Estimated by a model fitted to DFT

Cmcm Pd3S(001) on Pnma IrSi(011) by ML-r2SCAN+rVV10 -> interfacial work of separation 2.6 J/m²